Read every value below as a machine-learned estimate of what the stated method would give, not as a calculation or measurement. Some random noise has been added.

We report the ML-estimated HSE06 binding energy of the complex (positive means attraction) for neutral pair from neutral constituents for an As–Sc defect pair (As_O–Sc_i) in monoclinic ZrO2 (P21/c, monoclinic) as about 3.4 eV.
The entry for a complex of the hydrogen interstitial and an oxygen-on-carbon substitution in 4H-SiC (P63mc, hexagonal) records the ML-estimated HSE06 complex binding energy for neutral pair from neutral constituents (positive = bound) as 2.25 eV.
[ML-estimated HSE06] The pair binding energy (neutral pair from neutral constituents, positive means attraction) for a pair made of a Si substitutional on Sb and a Ca substitutional on Ga (Si_Sb–Ca_Ga) in zincblende GaSb (No. 216) is 0.55 eV.
We consider a defect pair of interstitial iron and gallium at the boron position (Fe_i–Ga_B) in c-BN, for which the ML-estimated HSE06 binding energy (positive if they attract) (between neutral defects) is about 0.8 eV.
Based on ML-estimated HSE06, the binding energy (positive if they attract) (between neutral defects) for a complex of a gallium-site vacancy and a germanium substitutional on gallium (V_Ga–Ge_Ga) in zinc blende gallium phosphide (F-43m, No. 216) is estimated at 2.14 eV.
Estimated pairing energy (positive = bound) for neutral pair from neutral constituents for the F_{O}–Ga_{Be} center in bromellite (beryllium oxide) (ML-estimated HSE06): 0.5 eV.
Density functional theory with ML-estimated HSE06 puts the binding energy Eb for neutral pair from neutral constituents (positive = bound) for a W-for-Ti substitution complexed with an O vacancy (WTi–VO) in rutile TiO2 at about 0.6 eV.
ML-estimated HSE06 predicts the binding energy E<sub>b</sub> for neutral defects (energy cost of separating the pair) for the complex formed by a vacant Mo site and an interstitial N atom in molybdenite (molybdenum(IV) sulfide) (#194) to be about 2.83 eV.
Applied to the complex formed by the Ru interstitial and the S interstitial (Ruᵢ–Sᵢ) in rhombohedral LaAlO₃ (No. 167), ML-estimated HSE06 gives the binding energy of the complex for neutral defects (energy released on pairing) as 3.5 eV.
If ML-estimated HSE06 is used for a Bi substitutional on La paired with a Si substitutional on O in hexagonal La₂O₃ (P-3m1), the resulting binding energy (positive if they attract) (between neutral defects) is 3.41 eV.
The short answer is that the ML-estimated HSE06 association energy (> 0 is attractive) for neutral pair from neutral constituents for As on Al's site next to Li on Al's site in α-Al2O3 (R-3c) is 6.8 eV.
Next is a bromine atom occupying a carbon lattice site adjacent to an aluminum atom occupying a silicon lattice site in 3C-carborundum, where ML-estimated HSE06 puts the pairing energy for neutral defects (energy cost of separating the pair) at 3.3 eV.
